Estimated by a model fitted to DFT

At the ML-estimated HSE06 level, the P_O-Ta_Hf pair in baddeleyite-type HfO2 (remark: shallow levels aren't counted) shows a ε(+6/+4) measured down from the conduction band edge of 4.03 eV.

According to ML-estimated HSE06, the F_i defect with the N-on-C substitution as its nearest neighbour in 3C-SiC has a fixed-charge binding energy (q = +2) of -0.24 eV.